Neural-network predictions for known or invented materials (not first-principles results)

At the ML-DFT-r2SCAN level, a neutral vacant Ni site in YW3Ni3Pt9 in C2/m shows a change of the net moment by a vacancy of 0.003 μB.